Properties predicted by machine learning (not calculations).

With ML-r2SCAN, we obtain for a Ga5OsRh2Au4(111) slab [P4/mmm] a DFT-r2SCAN adsorption energy of atomic oxygen of 0.33 eV.

Calculations on Pb(Zr) in ZrSr2O4 [Pbam] with an ML model of the study of a defect (r2SCAN, against HSE06's band edges, with one trapped carrier's self-interaction removed) (remark: further charges may be stable) yield a ΔEf of the defect at midgap under optimal growth conditions for its formation of 0.33 eV.

With ML-r2SCAN with HSE06 band edges, we obtain for Se(i) in SnCdLi2Se4 [Pna21] (remark: further charges may be stable) a charge-state transition level (0/+) referenced to the VBM of 0.56 eV.

With ML-r2SCAN+rVV10, without spin-orbit coupling, averaged at 300 K, over all directions, we obtain for LaInTe3 [R3m] an average hole effective mass of 0.67 m_0.

Calculations on ordered CuGaSe1.5S0.5 [C2] with ML-r2SCAN yield a mean κ_lat at 300 K with no phonon–isotope scattering (r2SCAN phonon BTE) of 7.5 W/(m·K).

Calculations on melt-quenched amorphous tungsten calcium oxide (Ca/(W+Ca) = 0.27) with ML-r2SCAN+rVV10 (remark: a learned potential made the glass) yield a material density of 5.33 g/cm³.

Calculations on Ni2SiTe4 [P3m1] with ML-r2SCAN+rVV10 yield an ωp of 3.15 eV.

Calculations on O(i) in C2H5Cd2N5O8S2 [P-1] with ML-r2SCAN with HSE06 band edges (remark: further charges may be stable) yield a charge-state transition level (0/+) referenced to the VBM of 1.04 eV.

With ML-r2SCAN+rVV10, we obtain for Rh(001) on RuSi(110) (caesium chloride structure) (remark: this method failed a lab check) a separation work of 4.90 J m-2.

Calculations on CrVGe2 [C2/m] with ML-r2SCAN, quasi-harmonic to first order yield a r²SCAN orientation-averaged coefficient of linear thermal expansion at 300 K of 13.2 ×10⁻⁶ K⁻¹.

Calculations on the junction between GaAsP (68.75% P) and Zn0.5625Cd0.4375S0.9375Te0.0625 grown on GaAs(001) with ML-HSE06 + spin-orbit coupling (remark: this method failed a lab check) yield a valence-band offset (GaAs0.3125P0.6875 minus Zn0.5625Cd0.4375S0.9375Te0.0625) of 0.93 eV.

Calculations on Sc2MnSbO8 [Cmmm] with ML-r2SCAN+U yield a predicted Eg of 0.00 eV.